Properties predicted by machine learning for materials that may not exist (not simulated directly)

ML-r²SCAN gives CrFe3Ni12Pd6Pt8 in R3m a plasma frequency of 4.32 eV. ML-r²SCAN predicts that LaPdPtIn in P-6m2 has a plasma frequency of 4.62 eV. ML-r²SCAN predicts that the lanthanum zirconium titanium oxide LaZr2TiO in Cmmm has a plasma frequency of 3.16 eV. ML-r²SCAN gives ErCuSn in P63/mmc a plasma frequency of 3.17 eV. ML-r²SCAN predicts that the thallium lead silicide Tl5PbSi3 in I4/mmm has a plasma frequency of 3.71 eV. ML-r²SCAN gives the Ca-Zr-Sn compound Ca6Zr2Sn in P2/m a plasma frequency of 1.54 eV. ML-r2SCAN+rVV10 gives the scandium zinc tin selenide Sc10ZnSn3Se6 in R-3 a plasma frequency of 2.57 eV. ML-r²SCAN gives the nickel boride Ni5B6 in Cmmm a plasma frequency of 4.01 eV. ML-r²SCAN gives the Mg-Pd-In compound MgPd6In in P-6m2 a plasma frequency of 4.13 eV. ML-r²SCAN predicts that the Zr-Ta-Mn compound ZrTa4Mn5 in P4/mmm has a plasma frequency of 4.10 eV. ML-r²SCAN predicts that the La-Sc-Ni compound LaScNi4 in F-43m has a plasma frequency of 2.83 eV. ML-r²SCAN gives the Nb-In-Al compound NbIn5Al in P3m1 a plasma frequency of 4.74 eV. ML-r²SCAN predicts that Be2Pd3Sn6 in I4mm has a plasma frequency of 4.21 eV. ML-r2SCAN+rVV10 gives In4La4O3Se8F in I-42m a plasma frequency of 1.98 eV. ML-r²SCAN gives Y12Co6SnTePd15 in P4/mmm a plasma frequency of 2.80 eV. ML-r²SCAN predicts that the La-Y-Ca compound La4Y4Ca in Cmc2_1 has a plasma frequency of 1.81 eV. ML-r²SCAN predicts that the Ta-Ru-Al compound Ta7Ru16Al9 in P4/mmm has a plasma frequency of 2.56 eV. ML-r2SCAN+rVV10 predicts that Mo2O5 in P21/c has a plasma frequency of 2.24 eV. ML-r²SCAN predicts that CuRhSnN3 in F-43m has a plasma frequency of 3.10 eV. ML-r²SCAN predicts that Mg5Tl2Ga in I4/mcm has a plasma frequency of 5.15 eV. ML-r2SCAN+rVV10 gives SrFeSi in P4/nmm a plasma frequency of 1.03 eV. ML-r²SCAN gives the europium iron tin sulfide EuFeSnS4 in Fddd a plasma frequency of 0.64 eV. ML-r²SCAN gives the Zr-Cu-Ag compound ZrCuAg2 in Pmm2 a plasma frequency of 4.50 eV. ML-r²SCAN gives Mn4SiRh6C in Pm a plasma frequency of 2.38 eV.